Learned estimates of DFT results for known or invented materials:

Calculations on the tetragonal Cs2HgO2(001)/trigonal BaMg2Bi2(0001) heterointerface with ML-r²SCAN+rVV10 with HSE06 band edges yield a VBM of Cs2HgO2 relative to BaMg2Bi2 of -2.61 eV.
With ML-r²SCAN+rVV10, we obtain for Al5Ga7As9P3 [I-42m] a m_e* of 0.32 m_0.
Calculations on Sc2GaCu4RuRhAu [I-4] with ML-r2SCAN meta-GGA yield a formation energy from the elements of -0.38 eV/atom.
Calculations on Ti2Mn [I4/mmm] with ML-r²SCAN+rVV10 yield a bulk modulus of 138 GPa.
With ML-r²SCAN+rVV10, we obtain for the Cu(001)/KTaO3(110) interface (remark: this method failed a lab check) an interfacial cleavage energy of 0.92 J/m^2.
With ML-r2SCAN meta-GGA, we obtain for SrGa2B2O7 [R32] (remark: without LO-TO splitting) a highest phonon wavenumber at q = 0 (without LO–TO splitting) of 1282 cm⁻¹.
Calculations on amorphous SiO2/HfO2 with an oxide layer of Sm, at 3.6×10¹⁴ cations/cm² with ML-r2SCAN meta-GGA (remark: a learned potential made the glass; this method failed a lab check; the HfO2 is largely crystalline) yield a shift in threshold voltage of -0.492 V.
Calculations on Rb2AgTaSe4 [Fddd] (T/K = 300) with ML-r²SCAN+rVV10 yield a lattice thermal conductivity κ_pure of isotopically pure material of 0.42 W/mK.
With ML-r2SCAN meta-GGA, we obtain for GaP3N6 [P2_1/c] a m_e* of 1.05 m_0.
Calculations on amorphous Sn42Ca26Sb17In15 oxide with ML-r²SCAN+rVV10 (remark: a learned potential made the glass) yield an E of 102 GPa.
With ML-r2SCAN meta-GGA, we obtain for Zn2GaSbO6 [R3] (temperature: 300) an isotopically pure average lattice thermal conductivity at 300 K (r2SCAN, BTE) of 6.3 W/mK.
With ML-r2SCAN meta-GGA, we obtain for a neutral Pd vacancy in Pd6ZnSb2 [P-62m] (Pd-rich) a formation energy E_f of 0.66 eV.
With ML-r2SCAN meta-GGA, we obtain for Pt3W on amorphous ZrO2 (remark: a learned potential made the glass; this method failed a lab check) an effective work function of 4.72 eV.
With ML-r²SCAN with hybrid band edges, we obtain for the single-layer WSe2/a-Nb0.9Tb0.1O1.75N0.44 interface (remark: a learned potential made the glass; this method failed a lab check; 4f levels left out) a conduction-band offset ΔE_c (barrier for electrons) of -0.51 eV.
Calculations on Vac(Li) in Li5SbSe [I4_1md] with ML-HSE06 hybrid DFT (remark: further charges may be stable) yield a (0/-) defect level above the top of the valence band of 0.12 eV.
Calculations on a-La29.6Sc10.4O60 with ML-r²SCAN with HSE06's shift (remark: a learned potential made the glass; this method failed a lab check) yield a predicted Tauc-plot optical bandgap of 5.03 eV.